Compound  Symmetry  Theory  Result
SrMgAuZn  Amm2  ML-DFT-r2SCAN  cell volume per atom 24 Å3/atom
triclinic Ac2InTiO6  No. 2  ML-r2SCAN+U  longitudinal sound velocity vL 5.3 km/s
triclinic DyPS4  No. 2  ML-r2SCAN+rVV10  incompressibility K 22 GPa
V3Mn3Si2  R32  ML-DFT-PBEsol  abs((N_↑ − N_↓)/(N_↑ + N_↓)) at EF 16 %
orthorhombic Sr3CaSnGe3  No. 62  ML-DFT-r2SCAN  density 4.5 g/cc
RbLi2BrCl2  Cmcm  ML-r2SCAN+rVV10 shifted to the HSE06 gap  long-wavelength limit of the optical refractive index n∞ 1.6
monoclinic Pb3MnSi5O14  No. 15  ML-r2SCAN shifted to the HSE06 gap  refractive index at 589 nm 1.9
Ti10In9Au6  R3  ML-r2SCAN+rVV10  solar absorptance at zero transmittance 43 %